P-3m1 MgCl2(0001) on F-43m HfPdSn(100) | ML-r²SCAN+rVV10 with HSE06 band edges | VBO (MgCl2 relative to HfPdSn): -5.29 eV
rubidium potassium rhodium oxide (Rb2K2RhO4) [P1, #1], (001) surface, from the bulk band edges | ML-r²SCAN | ionization potential: 2.07 eV
Ba2As7Cl [P21/m], (100) surface, from the bulk band edges | ML-r²SCAN+rVV10 | ionization potential: 4.60 eV
potassium rhenium oxide (K5ReO6) [C2/m, #12], (11-3) surface | ML-r²SCAN | surface energy γ: 0.44 J/m2
amorphous W55Sb45 oxynitride with 8% N | ML-r²SCAN+rVV10 (remark: a learned potential made the glass) | density (d): 5.94 g/cc
thallium platinum scandium oxide (TlPtScO5) [Pbam, #55], (100) surface | ML-r²SCAN | ionization potential: 5.76 eV
Fd-3m C(110) on P-3m1 CaI2(0001) | ML-r²SCAN+rVV10 (remark: this method failed a lab check) | work of separation: 0.22 J/m2
Na2HgSiSe4 [I-4, #82] | ML-r²SCAN+rVV10 | isotopically pure average lattice thermal conductivity at room temperature (r2SCAN, BTE): 0.38 W m-1 K-1
amorphous SiO2/HfO2 interface modified by an oxide layer of 75 at.% Sn and 25 at.% Zr on a cation basis | ML-r²SCAN (remark: a learned potential made the glass; this method failed a lab check; the HfO2 is largely crystalline) | change in threshold voltage: -0.057 V
CaAu5 on β-Ga2O3(100) | ML-r²SCAN with HSE06 band edges (remark: this method failed a lab check) | n-type Schottky barrier: 0.33 eV
bilayer Zr2SiAsTe2 | ML-r²SCAN+rVV10 (remark: this method failed a lab check) | work of separation: 0.412 J/m2
Hf2N2S [P-3m1, #164], Hf-site Mn (Mn_Hf) | ML-r²SCAN with HSE06 band edges (remark: further charges may be stable) | charge-state transition level (+/0) referenced to the VBM: 0.02 eV
ZrRu on AlGaN2(0001) | ML-r²SCAN | energy per unit interface area: 1.54 J/m2
intermetallic Sr3Hg2 [P4/mbm, #127] | ML-r²SCAN | incompressibility: 24.8 GPa
ZrSi on top of AlGaN2(000-1) | ML-r²SCAN | energy per unit interface area: 0.64 J/m2
Li2HfSe3 [C2/m] | ML-r²SCAN | modulus of rigidity (G): 29.4 GPa
ScPd3 on Ge(110) | ML-r²SCAN with HSE06 band edges (remark: this method failed a lab check) | n-type Schottky barrier: 0.54 eV
barium titanium oxide (BaTi4O9) [Pmmn, #59], O-site Cl (Cl_O) | ML-r²SCAN with HSE06 band edges (remark: further charges may be stable) | charge-state transition level (+/0) referenced to the VBM: 3.81 eV
yttrium titanium nitride (YTi3N4) [C2/m, #12] | ML-r²SCAN | incompressibility: 247 GPa
amorphous Ti0.9Si0.1O2 on monolayer WSe2 | ML-r²SCAN with hybrid band edges (remark: a learned potential made the glass; this method failed a lab check) | conduction-edge offset (Ti0.9Si0.1O2 relative to WSe2): -0.28 eV
magnesium iridium oxide (MgIrO4) [Cmmm, #65] | ML-r²SCAN | predicted E_gap: 0.00 eV
amorphous SiO2/HfO2 with an oxide layer of 75% Y and 25% Nb | ML-r²SCAN (remark: a learned potential made the glass; this method failed a lab check; the HfO2 is largely crystalline) | change in threshold voltage: -0.284 V
Pr2TbTaN4 [C2/c], (101) surface | ML-r²SCAN | work function Φ: 1.73 eV
SrTi6V2Zn2As4O30 [Cm, #8] | ML-r²SCAN | mh: 5.3 m_e
barium chloride (BaCl2) [Fm-3m, #225] | ML-r²SCAN | electronic dielectric permittivity εel (r2SCAN meta-GGA): 2.82
Cu3PTe2S2(12-2) slab [P-1, #2], from the bulk band edges | ML-r²SCAN | ionization potential: 5.01 eV
Y6RuTe2 [P-62m] | ML-r²SCAN+rVV10 | modulus of rigidity (G): 33.0 GPa
scandium aluminum titanium oxide (ScAlTiO5) [C2/c, #15], (11-1) surface | ML-r²SCAN | ionization potential: 7.01 eV
iridium iron germanide (Ir2FeGe) [I4/mmm, #139], (301) surface | an ML model of the study of adsorption in HSE06 (starting from r²SCAN's structures) | Ead of N using HSE06: 0.17 eV
fcc Pt(100)/cubic PbS(110) | ML-r²SCAN+rVV10 (remark: this method failed a lab check) | work of separation: 2.20 J/m2
In0.0625Al0.9375N/In0.1875Al0.0625Ga0.75N on Al0.4375Ga0.5625N(0001) | ML-HSE06 + SOC (remark: this method failed a lab check) | CBO (In0.1875Al0.0625Ga0.75N relative to In0.0625Al0.9375N): -1.44 eV
strontium zinc cobalt fluoride (SrZnCo2F8) [P2/m, #10] | ML-HSE06 | predicted E_gap: 5.06 eV